Learned estimates of DFT results for possibly hypothetical materials (not simulated directly):

Compound, Method, Remark, Valence band discontinuity ΔE_v (positive if higher in In0.375Ga0.625As0.875Sb0.125) [eV]
"junction between In0.375Ga0.625As0.875Sb0.125 and InAs0.6875P0.3125, (001) orientation, at the in-plane lattice constant of In0.25Al0.75As0.5Sb0.5", ML-HSE06 + SOC, this method failed a lab check, 0.33